Rough figures, taken from calculations and perturbed at random

approximate HSE06 run on baddeleyite-type hafnium(IV) oxide, (Sn_Hf–N_O) defect complex finished: transition level below conduction band (+2/+1) = 3.55 eV